Surrogate-model predictions

At the estimated r2SCAN+rVV10 level, trigonal Hf$_{2}$N$_{2}$S (01$\bar{1}$1) on a tetragonal barium molybdate (101) substrate shows an interfacial work of separation of 0.82 J m-2.

At the estimated r2SCAN+rVV10 level, tetragonal pentamolybdenum trisilicide (100) on a tetragonal lead tetrafluoride (001) substrate (remark: this method failed a lab check: work of separation) shows an interfacial work of separation of 5.17 J m-2.

According to estimated r2SCAN+rVV10, bcc vanadium (110) on an orthorhombic Sr$_{2}$In$_{2}$O$_{5}$ (100) substrate (remark: this method failed a lab check: work of separation) has an interfacial work of separation of 4.04 J m-2.

According to estimated r2SCAN+rVV10, trigonal hafnium ditelluride (0001) on a cubic rubidium hexachloroplatinate (111) substrate (remark: this method failed a lab check: work of separation) has an interfacial work of separation of 0.24 J m-2.